Compound & Space group & Case & Functional & Result \\
\hline
Bi$_3$Y$_9$Gd$_8$B$_4$O$_{36}$ & No. 146 & temperature: 300 & ML-DFT (r2SCAN) & mean lattice thermal conductivity with one isotope of each element at 300 K by the Boltzmann equation in r2SCAN 1.43 W/(m K) \\
Hf3Rh & Pmm2 & - & ML-DFT (r2SCAN) & bulk modulus 132 GPa \\
ScHf3Pt2 & P-62m & - & ML-DFT (r2SCAN) & bulk modulus 140 GPa \\
RbZnCu3GeTe3S2 & Cm & - & ML-r2SCAN and r2SCAN+rVV10 & electronic permittivity 9.5 \\